Estimates, from a fitted model

# ML-estimated volume per atom [Å³]; ML-estimated Debye temperature [kelvins]; ML-estimated thermal conductivity [W m⁻¹ K⁻¹]; ML-estimated Young's modulus [GPa]
Hg2PdI4Cl2: 33.5, 110, 0.58, 18
Cs6H4SeNClO4: 24.4, 150, 0.57, 19
Se2Mo3S7Br10: 27.8, 160, 1.04, 20
TiGe3Se3N2O9: 16.46, 300, 2.05, 55
NiB2F8: 11.33, 390, 3.18, 52
Hf11Cd10: 21.1, 240, 31.9, 120
B6K3NO13: 12.58, 400, 2.21, 48
AuSn3.2B0.8: 21.3, 180, 21.6, 60
FeBr1.95Cl0.05: 25.8, 170, 1.80, 29
PrMg2Au: 23.0, 220, 18.4, 68
YbCdCu: 21.7, 200, 35.9, 64
EuAgSF: 18.66, 240, 1.39, 78
RbTmTaVS7: 24.8, 200, 0.81, 40
Rb2TlYF6: 20.8, 200, 0.90, 35
SrMg2P2H2O9: 10.44, 560, 2.25, 120
H14C5N2Cl4O2: 10.70, 280, 1.45, 16